# Output of a DFT surrogate for known or invented materials

Y6Ru6OsAl (space group R-3), (11-20) surface; ML-DFT-r2SCAN; surface energy γ 1.62 J m-2